Compound  Symmetry  System  Functional  Remark  Result
Pnma TiSi(001) on P63mc CdS(10-10)  -  -  ML-r2SCAN+rVV10  this method failed a lab check  work of separation W<sub>sep</sub> 1.17 J m-2
TiSn<sub>2</sub>Pd<sub>3</sub>(AsO<sub>4</sub>)<sub>6</sub>  P1  -  ML-r2SCAN+U  -  average electron effective mass 5.0 m_e
Co<sub>3</sub>CuMg<sub>4</sub>(102) slab  P4/mmm  -  ML-r²SCAN  -  electron work function 3.86 eV
MnGe<sub>2</sub>O<sub>3</sub>(010) slab  Pnma  -  ML-r2SCAN+rVV10  -  ionisation energy 4.70 eV
AuSn<sub>4</sub> (001)/SeO<sub>2</sub> (100) stack  -  -  ML-r2SCAN+rVV10 with HSE06 band edges  this method failed a lab check  barrier height Φ<sub>Bn</sub> 1.19 eV
amorphous Pb49Si25B15Ca11 oxide  -  -  ML-r2SCAN with HSE06's shift  a learned potential made the glass; this method failed a lab check  estimated E<sub>Tauc</sub> 3.52 eV
ScCo<sub>2</sub>BC  Cmcm  -  ML-r²SCAN  -  intrinsic resistivity at 300 K 28.2 micro-ohm cm
Gd on InP(001)  -  -  ML-r²SCAN  -  specific interfacial energy -3.53 J m-2
La<sub>5</sub>Si<sub>3</sub> on InAlP<sub>2</sub> (001)  -  -  ML-r2SCAN with HSE06 band edges  this method failed a lab check  barrier height Φ<sub>Bn</sub> 0.76 eV
interface of Al<sub>0.375</sub>Ga<sub>0.625</sub>As<sub>0.5625</sub>Sb<sub>0.4375</sub> with GaAs, (001) orientation, at the in-plane lattice constant of In<sub>0.1875</sub>Al<sub>0.8125</sub>As  -  -  ML-HSE06 with spin–orbit coupling  this method failed a lab check  conduction band offset of GaAs with respect to Al<sub>0.375</sub>Ga<sub>0.625</sub>As<sub>0.5625</sub>Sb<sub>0.4375</sub> -0.50 eV
K<sub>3</sub>NaScB<sub>3</sub>O<sub>8</sub>  P-1  300 K  ML-r²SCAN  -  monoisotopic lattice thermal conductivity 1.29 W m-1 K-1
Te<sub>6</sub>O<sub>11</sub>Cl<sub>2</sub>  Cmcm  -  ML-HSE  -  estimated VBM–CBM gap 4.16 eV